Values estimated by a neural network for materials that may not exist (not first-principles results).

| compound | method | remark | E$_c$ − E$_F$ at the interface [eV] |
|---|---|---|---|
| Ni$_3$Sn$_4$/β-Ga$_2$O$_3$ (100) interface | ML-r²SCAN with HSE06 band edges | this method failed a lab check | 0.6 |
| TiGe$_2$/β-Ga$_2$O$_3$ (010) interface | ML-r²SCAN with HSE06 band edges | this method failed a lab check | 0.1 |
| CuAl$_2$/4H-SiC (0001) interface | ML-r²SCAN with HSE06 band edges | this method failed a lab check | 1.4 |
| RhBi$_2$/Ge (100) interface | ML-r²SCAN with HSE06 band edges | this method failed a lab check | 0.6 |
| TaIr/3C-SiC (100) interface | ML-r²SCAN with HSE06 band edges | this method failed a lab check | 0.7 |
| ZrVSi/AlGaN$_2$ (0001) interface | ML-r²SCAN with HSE06 band edges | this method failed a lab check | 0.9 |
| Zr$_2$Ni/H-terminated diamond (110) interface | ML-r²SCAN with HSE06 band edges | this method failed a lab check | 4.5 |
| MoB/InAs (100) interface | ML-r²SCAN with HSE06 band edges | this method failed a lab check | -0.4 |
| PdGa/3C-SiC (110) interface | ML-r²SCAN with HSE06 band edges | this method failed a lab check | 0.8 |
| Au$_3$In/c-BN (001) interface | ML-r²SCAN with HSE06 band edges | this method failed a lab check | 3.3 |
| TaPd$_2$/Si (100) interface | ML-r²SCAN with HSE06 band edges | this method failed a lab check | 0.6 |
| ErGa2 on α-Ga2O3(0001) | ML-r²SCAN with HSE06 band edges | this method failed a lab check; 4f levels left out | 0.1 |
| Ta$_2$AlC/GaN (0001) interface | ML-r²SCAN with HSE06 band edges | this method failed a lab check | 0.8 |
| Ru$_2$Si/InGaP$_2$ (001) interface | ML-r²SCAN with HSE06 band edges | this method failed a lab check | 0.8 |
| TiAl$_2$/AlGaN$_2$ (10$\bar{1}$0) interface | ML-r²SCAN with HSE06 band edges | this method failed a lab check | 1.4 |
| Sc5Pb3 on SiGe(001) | ML-r²SCAN with HSE06 band edges | this method failed a lab check | 0.3 |
| VPd2 on AlAs(110) | ML-r²SCAN with HSE06 band edges | this method failed a lab check | 0.9 |
| TaN on β-Ga2O3(100) | ML-r²SCAN with HSE06 band edges | this method failed a lab check | 0.2 |
| LaRh$_2$/ZnO (10$\bar{1}$0) interface | ML-r²SCAN with HSE06 band edges | this method failed a lab check | -0.2 |
| Zr$_3$Fe/ZnO (000$\bar{1}$) interface | ML-r²SCAN with HSE06 band edges | this method failed a lab check | -0.1 |
| ZrPt$_3$/3C-SiC (100) interface | ML-r²SCAN with HSE06 band edges | this method failed a lab check | 0.7 |
| ScGa/Si (111) interface | ML-r²SCAN with HSE06 band edges | this method failed a lab check | 0.3 |
| NbRh$_3$/AlN (000$\bar{1}$) interface | ML-r²SCAN with HSE06 band edges | this method failed a lab check | 2.3 |
| Ni$_2$In/diamond (100) interface | ML-r²SCAN with HSE06 band edges | this method failed a lab check | 4.3 |